The numbers that follow are not calculations or measurements: all are machine-learned estimates of what the specified method would give. Some random noise has been added.

The entry for Ba on Ge's site next to P on Si's site in zinc-blende SiGe (F-43m, an ordered alloy) records the ML-predicted HSE E_bind (neutral defects, energy released on pairing) as about 1.88 eV.
The ML-predicted HSE functional places the binding energy (neutral defects, energy released on pairing) for the Sc$_\text{Si}$–N$_\text{Si}$ center in zinc-blende Si$_{0.5}$Ge$_{0.5}$ (ordered mixed crystal) at 1.6 eV.
Result for the Sn2InV cluster in diamond cubic silicon (Fd-3m), ML-predicted HSE level, vacancy-dopant cluster binding energy (amount by which the neutral cluster lies below all its isolated neutral parts): 3.6 eV.
For a nearest-neighbor Auᵢ–Mnᵢ pair in zinc-blende Si₀.₅Ge₀.₅ (F-43m, chemically ordered alloy), the ML-predicted HSE binding energy (positive if they attract) (between neutral defects) is 0.90 eV.
